Machine-learning estimates, not calculations

* Hf3Ge(100) (P4_2/n) grown on Tm(10-10) (P6_3/mmc): ML-estimated r²SCAN+rVV10 ideal work of separation (W_sep) 3.02 J m⁻²